Estimates, from a fitted model

For each compound: ML-estimated electron affinity [eV]; ML-estimated average atomic volume [Å³]; ML-estimated thermal conductivity [W/m·K]
Hg0.94Zn0.06Se: 5.03 27.9 0.96
Ca3N5Y3: 1.49 16.63 3.98
Ga2Mn3Ca12N12: 1.47 16.03 3.51
Ti0.9Pd0.1O2: 5.12 10.99 4.98
RhSb1.95Pt0.05: 4.68 21.3 5.6
CuSb0.74As0.26S2: 3.48 20.3 1.23
Zn1.78Sn0.22N2: 3.85 11.64 8.5
HgH2C5N6Br: 3.14 15.38 1.45
LiBa2CI3N2 (Fd-3m, cubic): 1.77 27.7 0.91
CF6NSnCl3: 4.22 19.55 1.01
Cs3P (Fm-3m, cubic): 0.53 42.7 0.50
K3Te2F11: 1.95 16.95 0.96
OsCs: 1.82 37.2 6.3
Tl2BaGeSe4: 3.85 29.7 0.449
Sr0.9Pd0.1Br2: 3.56 32.9 1.03
Ag0.92Rb0.08Cl (Fm-3m): 3.92 22.8 0.398
Y2Se3: 3.37 27.8 2.59
Cs2GeI4: 2.69 46.6 0.344
GaLaCa2S5 (P-1, triclinic): 3.54 22.8 1.22